Estimates, from a fitted model

Na2BaP4 displays an ML-estimated compression modulus of 32 GPa.

The ML-estimated bulk modulus of LaMn0.38Ga0.62O3, for what it's worth, is 161 GPa.